Estimates for ideal, clean interfaces

1. Ba3P2O8(0001)/SrMg2Bi2(0001): ML-predicted r2SCAN+rVV10 work of separation 0.55 J/m^2
2. I41/amd YSi2(001) on I4/mmm Rb2CaH4(001): ML-predicted r2SCAN+rVV10 (remark: this method failed a lab check: work of separation) work of separation 0.36 J/m^2
3. Er(0001)/BaZrN2(001): ML-predicted r2SCAN+rVV10 (remark: this method failed a lab check: work of separation) work of separation 1.4 J/m^2
4. CoPt(100)/Ru(0001): ML-predicted r2SCAN+rVV10 work of separation 4.45 J/m^2
5. R-3m KErS2(10-11) on P-3m1 SrMg2As2(0001): ML-predicted r2SCAN+rVV10 work of separation 0.52 J/m^2
6. Ti6Ge5(010)/SiS2(010): ML-predicted r2SCAN+rVV10 (remark: this method failed a lab check: work of separation) work of separation 0.44 J/m^2
7. P6/mmm FeSn(20-21) on P6/mmm TiB2(0001): ML-predicted r2SCAN+rVV10 work of separation 3.64 J/m^2
8. Ba(110) on WSi-ended W5Si3(110) (W5Si3 structure): ML-predicted r2SCAN+rVV10 (remark: this method has passed no lab check, and failed one on pairs that react) work of separation 2.08 J/m^2
9. HfB2(10-11)/TaSi2(0001): ML-predicted r2SCAN+rVV10 work of separation 3.81 J/m^2
10. hexagonal Co(0001)/WSi2(110): ML-predicted r2SCAN+rVV10 work of separation 4.43 J/m^2
11. In(110)/Ga2Te5(100): ML-predicted r2SCAN+rVV10 (remark: this method failed a lab check: work of separation) work of separation 0.4 J/m^2
12. YZn(110)/MoSe2(0001): ML-predicted r2SCAN+rVV10 (remark: this method failed a lab check: work of separation) work of separation 1.1 J/m^2